## bismuth aluminum oxide (Bi3Al5O12) (Ia-3d)
ML-DFT (r2SCAN) results
average electron effective mass: 2.29 m_0

## O6Sb2Sr (P-31m), nitrogen-for-oxygen substitution (NO)
ML-hybrid DFT (HSE06) results
remark: further charges may be stable
charge-state transition level (0/-1) referenced to the VBM: 3.10 eV

## amorphous In40Sr30Bi30 oxide
ML-r2SCAN+rVV10 results
remark: a learned potential made the glass
E: 56 GPa

## Ga2P4SiZn (I-4), (110) surface
ML-DFT (r2SCAN) results
surface energy γ: 1.00 J m⁻²